Approximate values from a learned model for known or invented materials (not calculations)

When the hexagonal NbN(101̄0)/cubic ZnS(111)A interface is calculated with ML-r²SCAN+rVV10 with HSE06 band edges (remark: this method failed a lab check), the Φ_Bn is 2.63 eV.

When the rock-salt ErAs(100)/ferroelectric orthorhombic HfO₂(100) interface, coincidence cell 2 is calculated with ML-r²SCAN+rVV10 with HSE06 band edges (remark: this method failed a lab check; 4f levels left out), the Φ_Bn is 1.79 eV.

We ran ML-r²SCAN+rVV10 with HSE06 band edges on the hexagonal BaAg₅(112̄1)/cubic HfO₂(110) interface (remark: this method failed a lab check) and found that its Φ_Bn is 1.74 eV.

When the monoclinic Ni₃Sn₄(100)/monoclinic Bi₂Se₃O₁₀(110) interface is calculated with ML-r²SCAN+rVV10 with HSE06 band edges (remark: this method failed a lab check), the Φ_Bn is 1.39 eV.

When the β-Mo₂N(001)/SiC(110) (F4̄3m) interface is calculated with ML-r²SCAN+rVV10 with HSE06 band edges (remark: this method failed a lab check), the Φ_Bn is 0.71 eV.

When the orthorhombic PtSi(101)/hexagonal GaN(101̄0) interface, coincidence cell 3 is calculated with ML-r²SCAN+rVV10 with HSE06 band edges (remark: this method failed a lab check), the Φ_Bn is 1.29 eV.

We ran ML-r²SCAN+rVV10 with HSE06 band edges on the fcc Ag(111)/tetragonal ScVO₄(110) interface (remark: this method failed a lab check) and found that its Φ_Bn is 0.31 eV.

We ran ML-r²SCAN+rVV10 with HSE06 band edges on the 1T-PdTe₂(0001)/cubic SrF₂(111) interface (remark: this method failed a lab check) and found that its Φ_Bn is 4.43 eV.

When the C15 ScNi₂(100)/trigonal La₂O₃(0001) interface, coincidence cell 3 is calculated with ML-r²SCAN+rVV10 with HSE06 band edges (remark: this method failed a lab check), the Φ_Bn is 1.38 eV.

When the orthorhombic RuB₂(110)/tetragonal BaZrN₂(001) interface is calculated with ML-r²SCAN+rVV10 with HSE06 band edges (remark: this method failed a lab check), the Φ_Bn is 1.56 eV.

We ran ML-r²SCAN+rVV10 with HSE06 band edges on the rock-salt PaN(100)/cubic ZnS(111)A interface (remark: this method failed a lab check) and found that its Φ_Bn is 0.88 eV.

When P213 CoSi(100) on P41212 SiO2(101) is calculated with ML-r²SCAN+rVV10 with HSE06 band edges (remark: this method failed a lab check), the Φ_Bn is 3.38 eV.

When the hexagonal Zr(0001)/trigonal SrMg₂N₂(0001) interface is calculated with ML-r²SCAN+rVV10 with HSE06 band edges (remark: this method failed a lab check), the Φ_Bn is 1.14 eV.

We ran ML-r²SCAN+rVV10 with HSE06 band edges on the cubic LaMg(100)/hexagonal BeO(112̄0) interface (remark: this method failed a lab check) and found that its Φ_Bn is 3.89 eV.

We ran ML-r²SCAN+rVV10 with HSE06 band edges on P4/mcc TaTe4(110) on Fd-3m C(110), fit 3 (remark: this method failed a lab check) and found that its Φ_Bn is 3.88 eV.

When Fm-3m Co2MnSi(110) on F-43m InP(100) is calculated with ML-r²SCAN+rVV10 with HSE06 band edges (remark: this method failed a lab check), the Φ_Bn is 0.53 eV.